Surrogate-model predictions

Ni3S2 (21-31) [R32]/CaCl2 (010) [Pnnm] by ML-predicted r2SCAN+rVV10 (remark: this method failed a lab check: work of separation) -> ideal work of separation 0.45 J/m2
SrHg (100) [Pm-3m]/La4Ti3O12 (0001) [R-3] by ML-predicted r2SCAN+rVV10 (remark: this method failed a lab check: work of separation) -> ideal work of separation 1.18 J/m2